# Output of a DFT surrogate for real and hypothetical materials

When N on O's site in KIO4 (space group I41/a) is calculated with ML-hybrid DFT (HSE06) (remark: further charges may be stable), the transition level below conduction band (0/-1) is 1.4 eV.

We ran ML-hybrid DFT (HSE06) on a N_S center in Ag3TaS4 (space group #215) (remark: further charges may be stable) and found that its transition level below conduction band (0/-1) is 2.1 eV.

We ran ML-r²SCAN+rVV10 with HSE06 band edges on a Mg_Sc center in ScTlTe3 (space group #36) (remark: further charges may be stable) and found that its transition level below conduction band (0/-1) is 0.8 eV.

We ran ML-hybrid DFT (HSE06) on N on As's site in Al8As7P (space group F-43m) (remark: further charges may be stable) and found that its transition level below conduction band (0/-1) is 0.0 eV.

We ran ML-hybrid DFT (HSE06) on a Pm_Mg center in MgPd2CoO6 (space group #65) (remark: further charges may be stable; 4f levels left out) and found that its transition level below conduction band (0/-1) is 0.1 eV.

When a Li_Ca center in CaZnTeSe (space group #160) is calculated with ML-r²SCAN+rVV10 with HSE06 band edges (remark: further charges may be stable), the transition level below conduction band (0/-1) is 2.3 eV.

When a Li_Ca center in anti-K2NiF4-type Ca4Bi2O is calculated with ML-DD-RSH-CAM (remark: further charges may be stable), the transition level below conduction band (0/-1) is 1.5 eV.

We ran ML-hybrid DFT (HSE06) on Zr on La's site in La3SbO3 (space group C2/m) (remark: further charges may be stable) and found that its transition level below conduction band (0/-1) is 0.5 eV.